Approximate values from a learned model for known or invented materials (not simulated directly).

amorphous P0.9Y0.1O2.4 deposited on GaN | ML-r2SCAN with hybrid band edges (remark: a learned potential made the glass; this method failed a lab check) | conduction band offset (CBO, P0.9Y0.1O2.4 minus GaN): 4.9 eV
I4/mmm La2BiO2(101) on I-42d AgInSe2(110) | ML-r2SCAN+rVV10 with HSE06 band edges (remark: this method failed a lab check) | Schottky barrier Φn: -0.2 eV